Estimated by a model fitted to DFT

1. Cmcm Hf3AlN(001) on Fm-3m LaTe(100): estimated r2SCAN+rVV10 separation work 1.43 J/m2
2. Fd-3m YRh2(100) on C2/m TaSb2(20-1): estimated r2SCAN+rVV10 separation work 2.49 J/m2
3. Sr4As2O(001)/magnesium telluride (11-20) interface: estimated r2SCAN+rVV10 separation work 0.56 J/m2
4. bismuth(01-12)/lanthanum oxyorthosilicate (010) interface: estimated r2SCAN+rVV10 (remark: this method failed a lab check: work of separation) separation work 0.47 J/m2
5. dimolybdenum boride (001)/Zr5Te4(110) interface: estimated r2SCAN+rVV10 separation work 2.17 J/m2
6. tungsten monoboride (001)/SrMg2Bi2(10-11) interface: estimated r2SCAN+rVV10 (remark: this method failed a lab check: work of separation) separation work 1.18 J/m2
7. TaRuSb(100)/sodium iodide (110) interface: estimated r2SCAN+rVV10 separation work 0.65 J/m2
8. thulium(10-10)/trititanium aluminide (10-10) interface: estimated r2SCAN+rVV10 separation work 3 J/m2
9. PtCoO2(01-12)/silver tetrafluoroaurate (101) interface: estimated r2SCAN+rVV10 (remark: this method failed a lab check: work of separation) separation work 1.38 J/m2
10. lithium sulfide (111)/potassium tetrachloropalladate(II) (100) interface: estimated r2SCAN+rVV10 separation work 0.32 J/m2
11. Pm-3m CoGa(110) on Pnma BiCuS2(100): estimated r2SCAN+rVV10 (remark: this method failed a lab check: work of separation) separation work 1.4 J/m2
12. diplatinum silicide (112)/cubic lanthanum(111) interface: estimated r2SCAN+rVV10 separation work 3.76 J/m2